A fitted model's guesses (not simulated directly).

- cubic ScPt₃(100) on cubic CaS(100): ML-r2SCAN+rVV10 with HSE06 band edges (remark: this method failed a lab check) electron barrier 1.03 eV